Approximate values from a learned model for known or invented materials (not simulated directly)

When ordered Cs1.75Rb0.25TiSe3(33-1) surface in C2/m is calculated with ML-r2SCAN+rVV10, the surface energy is 0.25 J m-2.
We ran ML-r2SCAN+rVV10 on the Co(0001)/1L-WSSe (Se side down) contact and found that its unrelaxed separation energy per unit area is 0.94 J m-2.
When Nd2Ba in C2/m is calculated with ML-r2SCAN meta-GGA (remark: 4f levels left out), the estimated bandgap is 0.00 eV.
We ran ML-HSE06 + spin-orbit coupling on Cd0.75Mg0.25Te/In0.75Al0.25Sb on GaSb(110) (remark: this method failed a lab check) and found that its E_c(second layer) - E_c(first layer) is -0.15 eV.
When La15Bi16MoO48 in R3 is calculated with ML-HSE06 hybrid DFT, the estimated bandgap is 2.36 eV.
We ran ML-r2SCAN meta-GGA on Pd2Mn3Rh(21-31) surface in R-3m and found that its surface energy is 1.85 J m-2.
We ran an ML model of a dielectric-dependent hybrid + spin-orbit coupling on the junction between Na0.5K0.5SbO3 and SrHfO3, coherently strained to (001)-oriented SrTiO3 (remark: this method failed a lab check) and found that its E_v(first layer) - E_v(second layer) is -0.36 eV.
When the junction between β-In0.25Al0.75GaO3 and β-Ga0.75Al1.25O3, coherently strained to (010)-oriented β-Al0.75In0.5Ga0.75O3 is calculated with an ML model of a dielectric-dependent hybrid + spin-orbit coupling (remark: this method failed a lab check), the E_v(first layer) - E_v(second layer) is 0.09 eV.
When C2/m Ni3Sn4(100) on P-4m2 Ga2AsP(100) [zincblende (110)] is calculated with ML-r2SCAN+rVV10 with HSE06 band edges (remark: this method failed a lab check), the Schottky barrier height for electrons is 1.21 eV.
We ran ML-HSE06 hybrid DFT on SrZn2O2(110) surface in I4_1/amd (from the bulk band edges) and found that its ionization potential (IP) is 4.48 eV.
When BeSi4B21P4 in P312 is calculated with ML-r2SCAN+rVV10, the shear modulus G is 143 GPa.
We ran ML-r2SCAN meta-GGA on Hf2Ni3Ga2 in R3m and found that its shear modulus G is 63 GPa.